Task: estimate the ML-DFT-r2SCAN result for PaNiAg₄ in F-43m.
Answer: plasma frequency 3.1 eV

Task: estimate the ML-DFT-r2SCAN result for Tm5Zn30In3Co9 in R3m.
Answer: plasma frequency 2.4 eV